formula & space group & functional & r2SCAN electronic dielectric constant \\
\hline
NaBiO2 & P-1, triclinic & ML-r²SCAN & 4.45 \\